# Values estimated by a neural network for materials that may not exist (not calculations)

1. crystalline W3CuN4/a-Al2O3 stack: ML-r2SCAN (remark: a learned potential made the glass) work of separation W_sep without relaxation 1.30 J m⁻²
2. Ba3Pb on amorphous ZrO2: ML-r2SCAN (remark: a learned potential made the glass) work of separation W_sep without relaxation 2.71 J m⁻²
3. crystalline NbScC2 on amorphous Al2O3: ML-r2SCAN (remark: a learned potential made the glass) work of separation W_sep without relaxation 2.09 J m⁻²
4. Ir3Sn/a-HfO2 stack: ML-r2SCAN (remark: a learned potential made the glass) work of separation W_sep without relaxation 0.93 J m⁻²
5. crystalline Ni3W on amorphous HfSiO4: ML-r2SCAN (remark: a learned potential made the glass) work of separation W_sep without relaxation 1.47 J m⁻²
6. GaSn/a-HfSiO4 stack: ML-r2SCAN (remark: a learned potential made the glass) work of separation W_sep without relaxation 0.29 J m⁻²
7. HfNb/a-Al2O3 stack, interfacial oxygen 2 nm⁻²: ML-r2SCAN (remark: a learned potential made the glass) work of separation W_sep without relaxation 3.19 J m⁻²
8. AlSr on amorphous HfO2 with 7 O/nm² between them: ML-r2SCAN (remark: a learned potential made the glass) work of separation W_sep without relaxation 2.85 J m⁻²
9. largely disordered MgRu/a-Al2O3 stack: ML-r2SCAN (remark: a learned potential made the glass) work of separation W_sep without relaxation 3.32 J m⁻²
10. FeGa/a-HfO2 stack, interfacial oxygen 7 nm⁻²: ML-r2SCAN (remark: a learned potential made the glass) work of separation W_sep without relaxation 2.73 J m⁻²
11. crystalline Re3La on amorphous Al2O3 with 2 O/nm² between them: ML-r2SCAN (remark: a learned potential made the glass) work of separation W_sep without relaxation 2.86 J m⁻²
12. Ir3Ti/a-ZrO2 stack: ML-r2SCAN (remark: a learned potential made the glass) work of separation W_sep without relaxation 2.67 J m⁻²